ML-vdW-DF-cx predicts that BaSrCa2N2 (space group P-3m1) has an estimated energy gap of 0.00 eV. ML-HSE06 predicts that monoclinic Ni2PbTeO6 (space group No. 12) has an εs of 17.6. ML-r2SCAN+rVV10 gives a neutral Y vacancy defect in orthorhombic Y2GaAs (space group No. 63) (μ_Y at the Y-rich limit) an E_form of 3.95 eV. ML-r2SCAN+rVV10 predicts that triclinic C24H24Cu2N6O12 (space group No. 2) has a hole effective mass mh* of 15.4 m_e. ML-r2SCAN predicts that triclinic Hf4MgIn24SnC5 (space group No. 2) has an estimated energy gap of 0.00 eV. ML-HSE06 gives Sc on Er's site in Er4Al2S9 (space group P-3c1) (remark: further charges may be stable; 4f levels left out) an acceptor ionization energy (0/-) of 3.00 eV. ML-r2SCAN+rVV10 with HSE06 band edges predicts that a trigonal HfSe2(0001)/double perovskite Ca3WO6(010) junction has an Ev(HfSe2) - Ev(Ca3WO6) of 1.88 eV. ML-r2SCAN predicts that trigonal AgTa2AsO8 (space group No. 164) has a hole effective mass mh* of 5.7 m_e. ML-r2SCAN+rVV10 gives P42/mnm MgF2(110) on I41/amd YPO4(110) (remark: this method failed a lab check) a work of separation W_sep of 1.05 J m⁻². ML-r2SCAN+rVV10 gives Pm-3m ScRh3(100) on Fm-3m AgCl(110), fit 3 (remark: this method failed a lab check) a work of separation W_sep of 2.14 J m⁻². ML-r2SCAN+rVV10 predicts that TaSiTe3 (space group P3) has a ΔEf of -0.31 eV/atom. ML-HSE06 gives Cs2Pd(CO2)2Br2 (space group P-1) an estimated energy gap of 3.03 eV.